* YCrO3(100) with a TiAlN2(001) [rock salt (100)] overlayer: ML-r2SCAN+rVV10 (remark: this method failed a lab check) interfacial work of separation 2.53 J m-2
* Ca2AsI(0001) with a CoGa3(111) overlayer: ML-r2SCAN+rVV10 (remark: this method failed a lab check) interfacial work of separation 0.43 J m-2